Mg2TiGa2Bi2O10 in P21; ML-r²SCANh; ε$_{inf}$: 4.32
Ca$_3$As$_2$F in C2/c; ML-r2SCAN; electronic dielectric permittivity ε$_{el}$ (r2SCAN meta-GGA): 6.63